{"formula": "BaBi₂S₄", "sg": "#166", "xc": "ML-r2SCAN+rVV10", "shear modulus [GPa]": 19}
{"formula": "LaCoPdGe₂", "sg": "#119", "xc": "ML-r²SCAN", "shear modulus [GPa]": 57}
{"formula": "Ti₂Mn₂Fe₇Co₃Cu₃", "sg": "#4", "xc": "ML-r²SCAN", "shear modulus [GPa]": 69}
{"formula": "Be₂SnB₂Rh₃", "sg": "#65", "xc": "ML-r²SCAN", "shear modulus [GPa]": 75}
{"formula": "Ca₃Pd₃In", "sg": "#63", "xc": "ML-r²SCAN", "shear modulus [GPa]": 23}
{"formula": "Ba₂GaTaO₆", "sg": "#225", "xc": "ML-r²SCAN", "shear modulus [GPa]": 97}
{"formula": "Mg2RhAg", "sg": "P4/mmm", "xc": "ML-r²SCAN", "shear modulus [GPa]": 43}
{"formula": "La₃Sc", "sg": "#221", "xc": "ML-r2SCAN+rVV10", "shear modulus [GPa]": 18}
{"formula": "RbV₃O₈", "sg": "#11", "xc": "ML-r2SCAN+rVV10", "shear modulus [GPa]": 23}
{"formula": "Na2HgSe2", "sg": "I4/mmm", "xc": "ML-r²SCAN", "shear modulus [GPa]": 9}
{"formula": "InZr₄As₂S", "sg": "#187", "xc": "ML-r²SCAN", "shear modulus [GPa]": 61}
{"formula": "Hf₂TiCo₃S₁₀", "sg": "#1", "xc": "ML-r2SCAN+rVV10", "shear modulus [GPa]": 33}